Estimated by a model fitted to DFT

ML-estimated r²SCAN+rVV10 gives BeO2H2(001) with a GaSb(110) overlayer a work of separation (WoS) of 0.46 J/m².